Surrogate-model predictions (not simulated directly)

We ran ML-r2SCAN+rVV10 on a film of Im3̄m V(111) on R3m MoS₂(0001) (remark: this method failed a lab check) and found that its ideal work of separation is 2.19 J/m2.
When a film of Pca2₁ Bi₂MoO₆(100) on Cmcm Al₂TiO₅(010) is calculated with ML-r2SCAN+rVV10 (remark: this method failed a lab check), the ideal work of separation is 1.21 J/m2.
When a film of Pm3̄n Nb₃Pt(100) on I4̄2d AgInS₂(103) is calculated with ML-r2SCAN+rVV10 (remark: this method failed a lab check), the ideal work of separation is 3.10 J/m2.
We ran ML-r2SCAN+rVV10 on a film of Pm3̄m CoAl(111) on Pm3̄m RuAl(110) (remark: this method failed a lab check) and found that its ideal work of separation is 4.71 J/m2.
When a film of P4₂/mnm MgF₂(101) on P4₂/mmc PtS(101) is calculated with ML-r2SCAN+rVV10 (remark: this method failed a lab check), the ideal work of separation is 0.61 J/m2.
When a film of Fm3̄m Rb₂O(111) on R3̄m PtCoO₂(011̄2), coincidence cell 2 is calculated with ML-r2SCAN+rVV10 (remark: this method failed a lab check), the ideal work of separation is 0.69 J/m2.
We ran ML-r2SCAN+rVV10 on Fm-3m Rb2O(110) on Cmcm VB(010), fit 2 (remark: this method failed a lab check) and found that its ideal work of separation is 1.94 J/m2.
When a film of Fm3̄m Ag(111) on Pa3̄ RuS₂(100) is calculated with ML-r2SCAN+rVV10 (remark: this method failed a lab check), the ideal work of separation is 1.40 J/m2.
When a film of Fd3̄m Si(100) on Fm3̄m TiC(100) is calculated with ML-r2SCAN+rVV10 (remark: this method failed a lab check), the ideal work of separation is 2.21 J/m2.
We ran ML-r2SCAN+rVV10 on P212121 KAs(001) on Ia-3 Gd2O3(110) (remark: this method failed a lab check) and found that its ideal work of separation is 0.59 J/m2.
We ran ML-r2SCAN+rVV10 on F-43m AlAs(110) on P42/mnm GeO2(100) (remark: this method failed a lab check) and found that its ideal work of separation is 0.91 J/m2.
When a film of P4/nmm LaOBr(001) on Im3̄ RhAs₃(100) is calculated with ML-r2SCAN+rVV10 (remark: this method failed a lab check), the ideal work of separation is 0.24 J/m2.
We ran ML-r2SCAN+rVV10 on a film of Pbcn CaNb₂O₆(110) on I4̄2m Ag₂ZnSnS₄(001) (remark: this method failed a lab check) and found that its ideal work of separation is 0.48 J/m2.
We ran ML-r2SCAN+rVV10 on a film of P6₃/mmc Re(0001) on P2₁/m Pt₆Si₅(001) (remark: this method failed a lab check) and found that its ideal work of separation is 4.38 J/m2.
When P-421m AgYTe2(100) on P63/mmc CaIn2P2(10-10), fit 2 is calculated with ML-r2SCAN+rVV10 (remark: this method failed a lab check), the ideal work of separation is 0.48 J/m2.
We ran ML-r2SCAN+rVV10 on a film of Imm2 Cu₂GeTe₃(121) on Pmn2₁ Cu₃AsS₄(110) (remark: this method failed a lab check) and found that its ideal work of separation is 0.60 J/m2.
When a film of Cmce BaSiN₂(010) on P4/mmm TaRu(110), coincidence cell 2 is calculated with ML-r2SCAN+rVV10 (remark: this method failed a lab check), the ideal work of separation is 0.90 J/m2.
When a film of Fm3̄m YP(100) on P4̄m2 AlInP₂(100) [zincblende (110)] is calculated with ML-r2SCAN+rVV10 (remark: this method failed a lab check), the ideal work of separation is 0.81 J/m2.
When R-3m CdCl2(0001) on P4/nmm NdOBr(001) is calculated with ML-r2SCAN+rVV10 (remark: this method failed a lab check), the ideal work of separation is 0.23 J/m2.
When a film of Fd3̄m C(100) on Fm3̄m Mg₂Sn(111) is calculated with ML-r2SCAN+rVV10 (remark: this method failed a lab check), the ideal work of separation is 1.99 J/m2.
We ran ML-r2SCAN+rVV10 on a film of Fm3̄m Rb₂TeCl₆(111) on Pmc2₁ AlGaN₂(010) [wurtzite (10-10)] (remark: this method failed a lab check) and found that its ideal work of separation is 0.54 J/m2.
When a film of Im3̄m Li(110) on P4/ncc Sr₃SiO₅(101) is calculated with ML-r2SCAN+rVV10 (remark: this method failed a lab check), the ideal work of separation is 1.21 J/m2.
We ran ML-r2SCAN+rVV10 on a film of I4₁/amd Mo₂N(001) on Fm3̄m VH₂(111) (remark: this method failed a lab check) and found that its ideal work of separation is 2.94 J/m2.
When a film of Pm3̄m SrTiO₃(100) on Pna2₁ CdP₂(100) is calculated with ML-r2SCAN+rVV10 (remark: this method failed a lab check), the ideal work of separation is 0.76 J/m2.